Estimates, from a fitted model

For each compound: ML-estimated formation enthalpy per atom [eV per atom]; ML-estimated modulus of compression [GPa]; ML-estimated highest optical mode frequency [THz]
HoO4Sb -2.70 167 23.1
Al3In3SbSe6Te -0.73 32.4 12.2
Sn4Y3 -0.78 65 5.90
CeIn2 -0.57 60 4.65
N9Nb2S4Tl5 -0.04 31.5 37.7
Cl6Cs2ErK -2.51 18.9 8.46
Pd2Y -0.85 127 6.90
LuIrO3 -2.31 219 19.5
CeC -0.47 88 19.6
Ca5Pb3 -0.61 36.8 5.88
H2O3Ru -1.02 109 63.2
Br2O5 0.03 17.1 26.8
AgMn2O4 -1.59 147 19.4
CdCl6Cs4 -2.08 14.5 6.72
Nd0.0384Bi1.8816Ru2O6.88 -1.25 181 20.1
Hf0.98Si0.02N0.8 -1.76 246 17.4